Surrogate-model predictions

ScPd3(100) on a NbP(103) substrate was studied in surrogate r²SCAN+rVV10, where its work of separation equals 3.1 J/m².
Within surrogate r²SCAN+rVV10, Fm-3m ErAs(100) on Fm-3m Rh2P(110) is found to have a work of separation of 2.01 J/m².
Within surrogate r²SCAN+rVV10, HoRh(100) on a ScPt(111) substrate is found to have a work of separation of 3.81 J/m².
Within surrogate r²SCAN+rVV10, FeRh(110) on a RbDyO2(10-14) substrate (remark: this method failed a lab check: work of separation) is found to have a work of separation of 1.3 J/m².